However they are worded, all statements below give machine-learned estimates of the named method's results, not calculations or measurements. Some random noise has been added.

Based on estimated r2SCAN+rVV10, the impurity-modified work of separation for the Re(0001)/WO3(010) (monoclinic tungsten trioxide type) interface with 7.2e14 atoms/cm² of S (remark: this method failed a lab check: a work of adhesion's change between two substrates) is estimated at about 0.3 J/m².
Estimated relaxed work of separation (cost per unit area of detaching the film, with the impurity on the more favourable face) for LaScO3(100) (orthorhombic perovskite type) coated with Cu(111), with 0.12 ML of Cl at the boundary (remark: not checked against measurements) (estimated r2SCAN meta-GGA): 0.41 J/m².
If estimated r2SCAN+rVV10 is used for TiN(001) (rock salt type) coated with Cu(001), with O at a coverage of 0.62 ML at the boundary (remark: this method has passed no lab check, and failed one on pairs that react), the resulting relaxed separation work (lower of the values for leaving the impurity on the film or on the substrate) is about 2.5 J/m².
With the estimated r2SCAN meta-GGA functional, the relaxed separation work (lower of the values for leaving the impurity on the film or on the substrate) for Nb(110) on MoO2(010) (tugarinovite type) with Cl at 11.8 atoms per nm² trapped beneath the film (remark: not checked against measurements) works out to about 0.2 J/m².
As for the Pb(111)/V-terminated V2AlC(0001) (211 MAX type) stack with F at 1.11 monolayer coverage between the layers (remark: this method has passed no lab check, and failed one on pairs that react), the work of separation with estimated r2SCAN+rVV10 comes out at about 0.6 J/m².
At the estimated r2SCAN meta-GGA level, the film-substrate work of separation (including relaxation, with the impurity remaining on the surface where it is more stable) for Sb(0001) on LaGaO3(120) (orthorhombic perovskite type) with 6.1 atoms/nm² of F where the two meet (remark: not checked against measurements) is 0.9 J/m².
The predicted relaxed work of adhesion for the Ru(0001)/HfO2(111) (baddeleyite structure) interface after the addition of P impurities at 1.3e15 cm⁻² (remark: this method failed a lab check: a work of adhesion's change between two substrates), using estimated r2SCAN+rVV10, is 0.80 J/m².
We consider the Pd(111)/Pt-terminated PtCoO2(0001) (delafossite type) interface after the addition of 0.71 ML of O (remark: not checked against measurements), for which the estimated r2SCAN meta-GGA interfacial work of separation (both surfaces relaxed, impurity retained by the one that binds it more strongly) is about 2.32 J/m².
The work of separation after relaxation for the interface between Rh(111) and MgO(110) (rock salt type) containing Al impurities at 2.4e14 cm⁻² (remark: this method failed a lab check: a work of adhesion's change between two substrates), according to estimated r2SCAN+rVV10, is 2.82 J/m².
Based on estimated r2SCAN+rVV10, the film-substrate work of separation (including relaxation, with the impurity remaining on the surface where it is more stable) for an interface holding 1.1e15 F atoms per square centimetre between Sb(0001) and Hf-terminated HfB2(0001) (aluminium diboride type) (remark: this method has passed no lab check, and failed one on pairs that react) is estimated at 0.3 J/m².
